Estimated by a model fitted to DFT

estimated DFT (r2SCAN) gives interstitial vanadium diffusion in tetragonal SnO in P4/nmm, #129 (q = 0) a migration barrier of 1.03 eV. surrogate r2SCAN predicts that Y on the Zn site paired with a Zn vacancy [-1] in ZnTe in F-43m (zinc-blende) has a migration barrier of 1.47 eV. ML-estimated HSE06 gives Se_O + V_O complex in charge state -2 in ZrO2 in P21/c (monoclinic) a long-range migration barrier of 3.2 eV. ML-predicted HSE06 predicts that vacancy-mediated Ca_Ti (V_Ti partner) with charge -6 in TiO2 (rutile) has a rate-limiting migration barrier of 1.87 eV.